Crystal  Space group  Case  Method  Result
LiMnBr3  P63/mmc  at 300 K  ML-r²SCAN+U+rVV10  isotopically pure lattice thermal conductivity 1.7 W/(m K)
iron magnesium hafnium oxide Fe$_2$MgHfO$_6$  P2$_1$/c  at 300 K  ML-r2SCAN  isotopically pure lattice thermal conductivity 4 W/(m K)
KMgNaSe₂  Cmme, no. 67  evaluated at temperature T = 300 K  ML-r²SCAN+rVV10  isotopically pure lattice thermal conductivity 1.2 W/(m K)
SnSi$_2$O$_5$  P4/mnc  -  ML-r2SCAN  mean lattice thermal conductivity with one isotope of each element at 300 K by the Boltzmann equation in r2SCAN 2.4 W/(m K)